# Output of a DFT surrogate for known or invented materials

Crystal  Symmetry  Case  Method  Remark  Result
ThMgMnW3S10  C2/m  -  ML-DFT (r2SCAN)  -  effective mass of a hole (m*_h) 1.77 m₀
Ra2TaO2N2H  Pnma  -  ML-r2SCAN+D4  -  rigidity modulus 27.9 GPa
orthorhombic Lu2Se2S  Pmmm  Lu/Se site exchange, charge: 0  ML-r2SCAN+rVV10  -  formation energy of a pair of neighbouring anti-site defects 8.33 eV
monoclinic WNiSi2  P21  -  ML-r2SCAN+rVV10  -  rigidity modulus 117 GPa
cubic Cs2CdZnCl6  Fm-3m  -  ML-r2SCAN+rVV10  -  average electron effective mass 0.30 m₀
bilayer Mg2In2S5  -  -  ML-r2SCAN+rVV10  this method failed a lab check  work of separation W_sep 0.325 J/m²
rhombohedral Al3PTe3  R3m  -  ML-hybrid DFT (HSE06)  -  predicted band-gap energy 1.19 eV
SrMg2Sb2  I4/mmm  (103) surface, from the bulk band edges  ML-hybrid DFT (HSE06)  -  E_vac − E_VBM 3.95 eV
orthorhombic Li2Al2Zn5Ni4  Pca21  -  ML-DFT (r2SCAN)  -  Drude plasma frequency 4.98 eV
interface of CaSn0.75Ti0.25O3 with LaGa0.75Sc0.25O3 on a (001) AgNbO3 substrate  -  -  an ML model of a dielectric-dependent hybrid+SOC  this method failed a lab check  VBM of CaSn0.75Ti0.25O3 relative to LaGa0.75Sc0.25O3 -0.45 eV
BaSr3Cu2  C2/m  (131) surface  ML-DFT (r2SCAN)  -  E_vac − E_F 2.56 eV
tetragonal copper cobalt tin selenide  I-4  substitutional Sb on the Se site (Sb(Se))  ML-r2SCAN with HSE06 band edges  further charges may be stable  ε(0/−) − E_v 0.44 eV
orthorhombic calcium carbonate  Pnma  O monovacancy (V(O))  ML-DD-RSH-CAM  further charges may be stable  ε(+/0) − E_v 4.65 eV
BaTiP2S8  P-3  Cd on P's site, in the growth that favours it most  ML-r2SCAN with HSE06 band edges  further charges may be stable  formation energy (E_F = E_g/2) 1.96 eV
Sr2CoSn6  Cmce  -  ML-DFT-PBEsol  -  predicted band-gap energy 0.00 eV
P4/mmm NbRu(111) on P63/mmc Mg(0001)  -  -  ML-r2SCAN+rVV10  this method failed a lab check  W_sep 2.91 J/m²